Li2ZnSeS4 in I-4, neutral Zn vacancy, Zn-rich; ML-r2SCAN meta-GGA; unrelaxed formation energy E_f: 4.24 eV
SnCdLi₂S₄ in I4̄2m, no. 121, neutral S-site vacancy (V_S), S-rich conditions; ML-r2SCAN meta-GGA; unrelaxed formation energy E_f: 3.16 eV
IrCa₄O₆ in R3̄c, no. 167, neutral O-site vacancy (V_O), O-rich conditions; ML-r2SCAN meta-GGA; unrelaxed formation energy E_f: 4.81 eV
ZnBa₂O₃ in Pnma, no. 62, neutral O-site vacancy (V_O), O-rich conditions; ML-r2SCAN meta-GGA; unrelaxed formation energy E_f: 5.2 eV
AuSnZn₂Mg₃Sr₈ in Pmma, no. 51, neutral Sn-site vacancy (V_Sn), Sn-rich conditions; ML-r2SCAN meta-GGA; unrelaxed formation energy E_f: 2.24 eV
InBiO in C2/m, no. 12, neutral In-site vacancy (V_In), In-rich conditions; ML-r2SCAN+rVV10; unrelaxed formation energy E_f: 3.55 eV
Al₄GeO₈ in C2/m, no. 12, neutral Al-site vacancy (V_Al), Al-rich conditions; ML-r2SCAN meta-GGA; unrelaxed formation energy E_f: 13.7 eV
TiSi (titanium monosilicide) in Cmcm, no. 63, neutral Ti-site vacancy (V_Ti), Ti-rich conditions; ML-r2SCAN meta-GGA; unrelaxed formation energy E_f: 3.59 eV
InLi₂IO₆ in R3, no. 146, neutral O-site vacancy (V_O), O-rich conditions; ML-r2SCAN meta-GGA; unrelaxed formation energy E_f: 3.07 eV
In₂PtPd in P2₁/m, no. 11, neutral In-site vacancy (V_In), In-rich conditions; ML-r2SCAN meta-GGA; unrelaxed formation energy E_f: 2.27 eV
Co₃Sr₅ in I4/mcm, no. 140, neutral Sr-site vacancy (V_Sr), Sr-rich conditions; ML-r2SCAN meta-GGA; unrelaxed formation energy E_f: 1.55 eV
RhCu₂Br₆ in P4₂/mnm, no. 136, neutral Br-site vacancy (V_Br), Br-rich conditions; ML-r2SCAN meta-GGA; unrelaxed formation energy E_f: 2.04 eV
BiZn₂BAs₂O₁₀ in P3₁21, no. 152, neutral Zn-site vacancy (V_Zn), Zn-rich conditions; ML-r2SCAN meta-GGA; unrelaxed formation energy E_f: 7.2 eV
Nb₂InC (niobium indium carbide) in P6₃/mmc, no. 194, neutral C-site vacancy (V_C), C-rich conditions; ML-r2SCAN meta-GGA; unrelaxed formation energy E_f: 2.76 eV
Fe₂YAsN in Cmcm, no. 63, neutral Fe-site vacancy (V_Fe), Fe-rich conditions; ML-r2SCAN meta-GGA; unrelaxed formation energy E_f: 0.84 eV
Cu₃GaAl₃Nb₃N₁₀ in P1̄, no. 2, neutral Ga-site vacancy (V_Ga), Ga-rich conditions; ML-r2SCAN meta-GGA; unrelaxed formation energy E_f: 5.4 eV
PdY₂Si₃ in P6/mmm, no. 191, neutral Y-site vacancy (V_Y), Y-rich conditions; ML-r2SCAN meta-GGA; unrelaxed formation energy E_f: 4.17 eV
PtSbS in P2₁3, no. 198, neutral Sb-site vacancy (V_Sb), Sb-rich conditions; ML-r2SCAN meta-GGA; unrelaxed formation energy E_f: 2.50 eV
MnLa₂SrS₅ in I4/mcm, no. 140, neutral Sr-site vacancy (V_Sr), Sr-rich conditions; ML-r2SCAN meta-GGA; unrelaxed formation energy E_f: 7.1 eV
YMnSi in P4/nmm, neutral Y vacancy, Y-rich; ML-r2SCAN meta-GGA; unrelaxed formation energy E_f: 3.61 eV
Ga₂CoTa₆ in P6̄2m, no. 189, neutral Ta-site vacancy (V_Ta), Ta-rich conditions; ML-r2SCAN meta-GGA; unrelaxed formation energy E_f: 3.44 eV
KNbTe2 in P63/mmc, neutral Te vacancy, Te-rich; ML-r2SCAN meta-GGA; unrelaxed formation energy E_f: 3.79 eV
La₂Zn₂O₅ in R3m, no. 160, neutral Zn-site vacancy (V_Zn), Zn-rich conditions; ML-r2SCAN meta-GGA; unrelaxed formation energy E_f: 6.2 eV
RuErC₂ in Amm2, no. 38, neutral Ru-site vacancy (V_Ru), Ru-rich conditions; ML-r2SCAN meta-GGA; unrelaxed formation energy E_f: 2.31 eV
Y2FePt4Ge3 in P-4m2, neutral Pt vacancy, Pt-rich; ML-r2SCAN meta-GGA; unrelaxed formation energy E_f: 1.81 eV
Al₂GaNi₅N₂ in P4/mbm, no. 127, neutral Al-site vacancy (V_Al), Al-rich conditions; ML-r2SCAN meta-GGA; unrelaxed formation energy E_f: 2.34 eV
Sb₃Se₄ in C2/m, no. 12, neutral Sb-site vacancy (V_Sb), Sb-rich conditions; ML-r2SCAN+rVV10; unrelaxed formation energy E_f: 0.53 eV
Zn₂CuIr in P4/mmm, no. 123, neutral Ir-site vacancy (V_Ir), Ir-rich conditions; ML-r2SCAN meta-GGA; unrelaxed formation energy E_f: 1.25 eV
Ag₂Nb₆Y₃ in Im3̄m, no. 229, neutral Y-site vacancy (V_Y), Y-rich conditions; ML-r2SCAN meta-GGA; unrelaxed formation energy E_f: 2.90 eV
ZrY₄N₅ in I4/mmm, no. 139, neutral Y-site vacancy (V_Y), Y-rich conditions; ML-r2SCAN meta-GGA; unrelaxed formation energy E_f: 7.2 eV
Nb₂O₅ (niobia) in C2/c, no. 15, neutral Nb-site vacancy (V_Nb), Nb-rich conditions; ML-r2SCAN meta-GGA; unrelaxed formation energy E_f: 19.1 eV
PdYGe₃ in I4mm, no. 107, neutral Ge-site vacancy (V_Ge), Ge-rich conditions; ML-r2SCAN meta-GGA; unrelaxed formation energy E_f: 0.74 eV